Crystal; Space group; Method; Remark; r2SCAN+SOC band gap [eV]
Pa2O4Te; R-3m; ML-r²SCAN + SOC; -; 0.15
monoclinic YLiNaCl5; C2/c, No. 15; ML-r²SCAN + SOC; -; 5.36
orthorhombic ScAu2LuS4; Pmc2_1, No. 26; ML-r²SCAN + SOC; -; 1.59
triclinic C14H10Bi4O3; P-1, No. 2; ML-r²SCAN + SOC; -; 1.84
tetragonal UIrPbO6; P4_2nm, No. 102; ML-r²SCAN + SOC; -; 0.29
orthorhombic AuRb2As; Cmcm, No. 63; ML-r²SCAN + SOC; -; 1.17
triclinic H5N14F5; P-1, No. 2; ML-r²SCAN + SOC; -; 4.83
BaTbAgS3; C2/m; ML-r²SCAN + SOC; 4f levels left out; 1.20